Estimated by a model fitted to DFT

crystal & theory & ideal work of separation [J/m2] \\
\hline
I4/mmm TiAl3(101) on P63/mmc Dy(10-11) & ML-r²SCAN+rVV10 & 2.79 \\